Surrogate-model predictions

ML-HSE06 run on 4H-SiC (P63mc), Mg_Si substitution next to a Si atom occupying a C site (remark: shallow levels aren't counted) finished: E(+5/+3) − E_VBM = 0.1 eV